Estimates for ideal, clean interfaces

surrogate r2SCAN+rVV10 predicts that Fm-3m Pd(110) on P6222 NbSi2(0001) has a work of separation of 4.3 J/m².
surrogate r2SCAN+rVV10 predicts that R-3m Pt2Te3(0001) on P63/mmc NiAs(10-10) has a work of separation of 0.5 J/m².
surrogate r2SCAN+rVV10 predicts that P63/mmc Ti(10-10) on Fm-3m TiC(100) has a work of separation of 4.1 J/m².
surrogate r2SCAN+rVV10 gives R3m InGaZnO4(11-20) on Fm-3m CaF2(110) a work of separation of 0.9 J/m².
surrogate r2SCAN+rVV10 predicts that the R-3m MoB2 (10-14)/P63/mmc PtSn (10-10) interface has a work of separation of 1.8 J/m².
surrogate r2SCAN+rVV10 gives the Fm-3m NdSe (100)/R-3m Sb (01-15) interface a work of separation of 1 J/m².
surrogate r2SCAN+rVV10 gives Tl (0001) deposited on Sc-terminated ScB2 (11−21) (remark: this method has passed no lab check, and failed one on pairs that react) a work of separation of 1.3 J/m².
surrogate r2SCAN+rVV10 gives the Pnnm Pd2B (010)/I4/mmm TiH2 (101) interface a work of separation of 2.2 J/m².
surrogate r2SCAN+rVV10 gives the Fm-3m Fe3Al (100)/Fm-3m Li2S (111) interface (remark: this method failed a lab check: work of separation) a work of separation of 1.1 J/m².
surrogate r2SCAN+rVV10 gives the Fm-3m Th (110)/P63mc ZnO (10-10) interface (remark: this method failed a lab check: work of separation) a work of separation of 2.2 J/m².
surrogate r2SCAN+rVV10 predicts that the Pm-3n Nb3Sn (110)/Ibam SiS2 (110) interface (remark: this method failed a lab check: work of separation) has a work of separation of 1.7 J/m².
surrogate r2SCAN+rVV10 gives the Pm-3m ScPd3 (100)/R-3m NaTmS2 (10-14) interface (remark: this method failed a lab check: work of separation) a work of separation of 1.8 J/m².